intermetallic Sc<sub>2</sub>IrGa<sub>8</sub> (space group P4/mmm) by ML-PBEsol with spin–orbit coupling -> electron-phonon resistivity at 300 K 22.5 micro-ohm cm
HfScNi<sub>4</sub>C<sub>2</sub> (hafnium scandium nickel carbide) (space group Cm) by ML-PBEsol with spin–orbit coupling -> electron-phonon resistivity at 300 K 48 micro-ohm cm
Zr3Al4C6 (space group R-3m) by ML-DFT (r2SCAN) -> electron-phonon resistivity at 300 K 36.7 micro-ohm cm
Hf4ZrN6 (space group Cmcm) by ML-DFT (r2SCAN) -> electron-phonon resistivity at 300 K 55 micro-ohm cm
intermetallic DyMgRhSr (space group F-43m) by ML-DFT (r2SCAN) -> electron-phonon resistivity at 300 K 24.1 micro-ohm cm
YMg2Si2 (space group I4/mmm) by ML-DFT (r2SCAN) -> electron-phonon resistivity at 300 K 21.3 micro-ohm cm
intermetallic Nb<sub>2</sub>MnFe<sub>3</sub> (space group P6<sub>3</sub>/mmc) by ML-DFT (r2SCAN) -> electron-phonon resistivity at 300 K 86 micro-ohm cm
intermetallic MnCoSn (space group P3m1) by ML-DFT-PBEsol -> electron-phonon resistivity at 300 K 49 micro-ohm cm
Sm<sub>2</sub>Mg<sub>3</sub>Si<sub>5</sub>Sn<sub>3</sub>Ru<sub>6</sub> (space group Pm) by ML-DFT (r2SCAN) -> electron-phonon resistivity at 300 K 58 micro-ohm cm
Zr<sub>5</sub>O<sub>2</sub>V (space group C2/c) by ML-DFT (r2SCAN) -> electron-phonon resistivity at 300 K 139 micro-ohm cm
Ti<sub>2</sub>NbGe<sub>5</sub> (titanium niobium germanide) (space group P6<sub>2</sub>22) by ML-DFT (r2SCAN) -> electron-phonon resistivity at 300 K 38.1 micro-ohm cm
intermetallic Rh<sub>3</sub>Co<sub>2</sub> (space group P4/m) by ML-DFT (r2SCAN) -> electron-phonon resistivity at 300 K 13.5 micro-ohm cm
InNb<sub>6</sub>N<sub>3</sub> (indium niobium nitride) (space group Pm) by ML-DFT-PBEsol -> electron-phonon resistivity at 300 K 62 micro-ohm cm
intermetallic Y<sub>2</sub>Au<sub>5</sub>Zn<sub>5</sub> (space group Pmmm) by ML-DFT (r2SCAN) -> electron-phonon resistivity at 300 K 21.5 micro-ohm cm
ScIr2Si2 (space group I4/mmm) by ML-DFT (r2SCAN) -> electron-phonon resistivity at 300 K 21.0 micro-ohm cm
Hf2ZrSi3 (space group P-3m1) by ML-DFT (r2SCAN) -> electron-phonon resistivity at 300 K 19.5 micro-ohm cm